Estimates, from a fitted model

compound | ML-estimated Young modulus [GPa]
SrC2(SeN)2 = 33.9
HfZrTaNbVC5 = 455
SnTe2S6 = 36.9
Si0.66Pd0.34 = 132
K2BO4 = 30.8
CrCu4 (I4/m) = 140
Ta2Nb3.1Ge0.9 = 239
SiAs2S2 = 26.0
Co0.33SiRu0.67 = 275
Ti6AlGeC4 = 311
IrNi0.97Co0.03 = 337
BC8H12N = 11.2
Co6GeIrLa3 = 102
Ti2Nb3 = 77
LiCuPS4 = 38.5
Ce2FNi9 = 172